Estimates, from a fitted model

# ML-estimated stiffness coefficient C44 [GPa]; ML-estimated mean atomic volume [Å³]
EuRh | 29.1, 21.8
Fe(BrO3)3 | 16.8, 14.77
Nb0.94Mo0.06 | 21.3, 17.90
ZnZrO3 | 64, 11.49
MoN2 | 178, 9.72
Tl3Se3Sb | 8.5, 29.5
Yb3Ta4V3O22 | 62, 12.99
GdPd2 | 48.5, 18.41
I4/mmm LaNi2B2N | 71, 11.76
AlSb3F18 | 14.6, 13.94
GeB2Mo5 | 163, 12.71
CsKCl2 | 5.3, 34.9
FeAg3Br5 | 6.9, 26.5
CsSrH3 | 9.2, 22.9
ZnNi3Ge2O8 | 79, 10.12
NdTi0.95Nb0.05S3 | 41.5, 19.92
K7Ca3Tc2F21 | 20.6, 15.58
Mn3.6Sn0.4 | 87, 13.73
Mg0.97Mn0.03O2H2 | 22.2, 8.18
BiRh2 | 47.5, 16.92
V0.7Cr0.3 | 46.8, 13.23
BeP2 | 70, 16.01
Ru0.36Ni0.64 | 144, 11.99
Ni1.96Rh0.04MnGa | 109, 12.37